Formula, Symmetry, Method, Remark, Result
melt-quenched amorphous Sr₀.₆₈Lu₀.₂₄Si₀.₀₈O₀.₄₈N₀.₄₈, -, ML-r²SCAN+rVV10, a learned potential made the glass, formation energy -2.12 eV/atom
Mn₃O₈Zn₂, P4₃32, ML-r²SCAN+U, -, hole mass 6.7 m_e